Estimates for ideal, clean interfaces

estimated r²SCAN+rVV10 run on R-3c Ni3C(11-23) on a C2/c LuNbO4(010) substrate (remark: this method failed a lab check: work of separation) finished: work of separation W_sep = 1 J m⁻²
estimated r²SCAN+rVV10 run on Ca(001) bonded to B-terminated NbB2(0001) (remark: this method has passed no lab check, and failed one on pairs that react) finished: work of separation W_sep = 3.1 J m⁻²
estimated r²SCAN+rVV10 run on P6/mmm SrAg5(11-21) on an I4/mcm Nb5Ge3(110) substrate finished: work of separation W_sep = 2.4 J m⁻²
estimated r²SCAN+rVV10 run on Fm-3m NiSi2(111) on a P63/mmc Os(0001) substrate finished: work of separation W_sep = 4 J m⁻²
estimated r²SCAN+rVV10 run on P63/mmc Sr(10-11) on a P6322 Ni3N(0001) substrate finished: work of separation W_sep = 3.1 J m⁻²
estimated r²SCAN+rVV10 run on Pm-3n Nb3Pt(110) on F-43m ZnS(100) (remark: this method failed a lab check: work of separation) finished: work of separation W_sep = 2.8 J m⁻²
estimated r²SCAN+rVV10 run on R-3m TlSbTe2(11-20) on a Pnnm OsP2(001) substrate finished: work of separation W_sep = 1.1 J m⁻²
estimated r²SCAN+rVV10 run on Pmmn TaNi3(001) on a Fd-3m ScNi2(110) substrate finished: work of separation W_sep = 4.4 J m⁻²
estimated r²SCAN+rVV10 run on Pb(111) bonded to B-terminated MoB2(0001) (remark: this method has passed no lab check, and failed one on pairs that react) finished: work of separation W_sep = 1.5 J m⁻²
estimated r²SCAN+rVV10 run on I4/mmm Ba2ZnN2(110) on I4/m Ga2Te5(100) finished: work of separation W_sep = 0.5 J m⁻²
estimated r²SCAN+rVV10 run on Cmcm HfSi2(001) on a Cmc21 K2S3(010) substrate (remark: this method failed a lab check: work of separation) finished: work of separation W_sep = 1.6 J m⁻²
estimated r²SCAN+rVV10 run on Imma Zn2SnO4(010) [spinel (110)] on a P42/mmc PtS(101) substrate finished: work of separation W_sep = 1.4 J m⁻²
estimated r²SCAN+rVV10 run on Pnma Co2Si(001) on a Fd-3m LaNi2(100) substrate finished: work of separation W_sep = 3.4 J m⁻²
estimated r²SCAN+rVV10 run on I4/mmm Mn2Au(103) on an I41md NbAs(103) substrate finished: work of separation W_sep = 2.3 J m⁻²
estimated r²SCAN+rVV10 run on P-1 Nb2Se9(001) on a P-4m2 AlInAs2(001) [zincblende (100)] substrate finished: work of separation W_sep = 0.6 J m⁻²
estimated r²SCAN+rVV10 run on I-42d CuInS2(110) on a P-4m2 AlInP2(112) [zincblende (110)] substrate finished: work of separation W_sep = 1.6 J m⁻²